Estimated by a model fitted to DFT

At the ML-estimated r2SCAN level, diffusing Mn interstitials in charge state +2 in zinc-blende ZnSe shows a migration barrier of 0.54 eV.
According to ML-HSE06, Pd migration by the interstitial mechanism in ZrO2 (P42/nmc) (tetragonal, charge 0) has a hopping barrier for long-range diffusion of 1.05 eV.
According to ML-estimated HSE06, vacancy-mediated N diffusion in SiC (F-43m) (3C, on Si's site, paired with a vacancy of Si, charge 0) has a long-range migration barrier of 6.72 eV.
According to surrogate r2SCAN, vacancy-mediated S diffusion in CaF2 (Fm-3m) (fluorite-type, on F's site, paired with a vacancy of F, charge 0) has a migration energy of 1.72 eV.